Machine-learning estimates, not calculations

I-42m V₃S(101)/Pm-3m Ti₃AlC(110) junction / ML-estimated r²SCAN+rVV10 / work of separation 4 J/m²
Pm-3m NbRh₃(100)/P4/mbm Hf₃Ge₂(110) junction / ML-estimated r²SCAN+rVV10 / work of separation 5 J/m²
Pm-3m SrMg(100)/F-43m NbRuSb(110) junction / ML-estimated r²SCAN+rVV10 (remark: this method failed a lab check: work of separation) / work of separation 2.4 J/m²
Pm-3m Pd₃Sn(111)/Pm-3m NdCd(111) junction / ML-estimated r²SCAN+rVV10 / work of separation 3 J/m²
P6₃/mmc WS₂(0001)/P4mm BaTiO₃(100) junction / ML-estimated r²SCAN+rVV10 / work of separation 0.6 J/m²
Im-3m Nb(110) on R-3c LaCuO3(11-20) / ML-estimated r²SCAN+rVV10 / work of separation 5.8 J/m²
Fm-3m GdSb(100)/I-42m Ag₂BaGeS₄(001) junction / ML-estimated r²SCAN+rVV10 (remark: this method failed a lab check: work of separation) / work of separation 0.9 J/m²
Pd(111) on Li-ended LiAlO2(101) (γ-LiAlO2 structure) / ML-estimated r²SCAN+rVV10 (remark: this method failed a lab check: a work of adhesion's change between two substrates) / work of separation 0.8 J/m²